* P-3m1 Ni2In3(0001) on R-3m MgAl2Se4(0001): ML-r2SCAN+rVV10 smallest cross-interface atomic separation 3.06 Å
* LiRhO₂(0001)/body-centered cubic W(111) interface, coincidence cell 4: ML-r2SCAN+rVV10 smallest cross-interface atomic separation 2.07 Å
* C2/c LiTa3O8(110) on Fd-3m Ge(110): ML-r2SCAN+rVV10 smallest cross-interface atomic separation 1.92 Å
* NiSi(001)/GdTaO₄(010) interface, coincidence cell 2: ML-r2SCAN+rVV10 smallest cross-interface atomic separation 1.74 Å